Please note that all values here are machine-learned estimates of the indicated method's results, not actual calculations or measurements. Some random noise has been added.

For the Al interstitial at an interface site in the Rh2Sn/Ge(001) stack (remark: an idealized interface), we find the estimated r2SCAN segregation energy (energy change on moving the dopant from inside the semiconductor to its most stable interface site) to be -2.9 eV.
In estimated r2SCAN, the segregation energy (final minus initial energy as the dopant leaves the semiconductor interior for the best interface site) associated with a substitutional In atom at the buried interface of MoN-covered Si(001) (remark: an idealized interface) is -0.6 eV.
Note on Sb at a site normally held by Si at the plane of contact between Sn and SiGe(110) (remark: an idealized interface): interface segregation energy (referenced to the dopant inside the semiconductor, negative if the best interface site attracts it) with estimated r2SCAN is -1.1 eV.
The segregation energy per atom (most stable interface position minus a position inside the semiconductor) for one Hf atom in an interstitial position sitting between the Ni (fcc) film and the SiGe(110) surface (remark: an idealized interface), according to estimated r2SCAN, is -3.10 eV.
At the estimated r2SCAN level, the interfacial segregation energy (energy at the preferred interface site, taking the semiconductor interior as zero) for interstitial Au at the Si(001) face beneath a layer of amorphous Mg0.8Al0.2O1.1 (remark: an idealized interface; a learned potential made the glass) is -1.7 eV.
For an extra Ru atom between lattice sites at the interface that Ge(001) forms with Zr2Si (remark: an idealized interface), the best-site segregation energy (interface minus semiconductor interior) at the estimated r2SCAN level of theory is about -3.3 eV.
Estimated bulk-to-interface transfer energy (dopant energy at the best interface site minus that in the semiconductor) for Be substituting for Si at the RhSi/Si(110) interface (remark: an idealized interface) (estimated r2SCAN): -2.4 eV.
Based on estimated r2SCAN, the segregation energy (minimum dopant energy over interface sites minus its energy within the semiconductor) for a substitutional Mg atom sitting between the BaGe6 film and the Si(110) surface (remark: an idealized interface) is estimated at about -3.0 eV.
If you need the dopant segregation energy (best interface site relative to the semiconductor interior, negative if the interface is preferred) for an extra Mo atom between lattice sites where Gd (hcp) meets Si(001) (remark: an idealized interface), estimated r2SCAN gives -2.8 eV.
